Q: What does ML-r2SCAN give for NbPd₆Ir₂ intermetallic [C2/m]?
A: The single-crystal elastic constant C13 is 169 GPa.

Task: estimate the ML-r2SCAN result for Gd₂AsO₄(PO₄) [I4̄m2] (T = 300 K).
Answer: coherence contribution to lattice thermal conductivity in percent 3.2